According to ML-r2SCAN+rVV10 with HSE06 band edges, 1L TiS3 on a NbC(100) electrode (remark: this method failed a lab check) has an electron barrier of 0.11 eV.
At the ML-r2SCAN+rVV10 with HSE06 band edges level, 1L SnO on a Ti3C2Cl2 electrode (remark: this method failed a lab check) shows an electron barrier of 2.50 eV.
At the ML-r2SCAN+rVV10 with HSE06 band edges level, 1L Bi2Se3 on a CuZn(110) electrode (remark: this method failed a lab check) shows an electron barrier of -0.81 eV.
At the ML-r2SCAN+rVV10 with HSE06 band edges level, 1L phosphorene on a Cu(110) electrode (remark: this method failed a lab check) shows an electron barrier of 0.44 eV.
At the ML-r2SCAN+rVV10 with HSE06 band edges level, 1L h-BN on a Mo(111) electrode (remark: this method failed a lab check) shows an electron barrier of 1.89 eV.
At the ML-r2SCAN+rVV10 with HSE06 band edges level, 1L PtS2 on a NiTe2 electrode (remark: this method failed a lab check) shows an electron barrier of 0.68 eV.
According to ML-r2SCAN+rVV10 with HSE06 band edges, monolayer WSi2N4 on Td-MoTe2 (remark: this method failed a lab check) has an electron barrier of 1.68 eV.
According to ML-r2SCAN+rVV10 with HSE06 band edges, 1L GeS on a Re(0001) electrode (remark: this method failed a lab check) has an electron barrier of 0.96 eV.
According to ML-r2SCAN+rVV10 with HSE06 band edges, monolayer arsenene on Zn(10-10) (remark: this method failed a lab check) has an electron barrier of 0.74 eV.
According to ML-r2SCAN+rVV10 with HSE06 band edges, 1L α-In2Se3 (tetrahedral In down) on a Pb(111) electrode (remark: this method failed a lab check) has an electron barrier of 0.12 eV.
At the ML-r2SCAN+rVV10 with HSE06 band edges level, 1L MoSSe (S side down) on an Al(100) electrode (remark: this method failed a lab check) shows an electron barrier of 0.39 eV.
According to ML-r2SCAN+rVV10 with HSE06 band edges, monolayer GaTe on Bi(01-12) (remark: this method failed a lab check) has an electron barrier of 0.59 eV.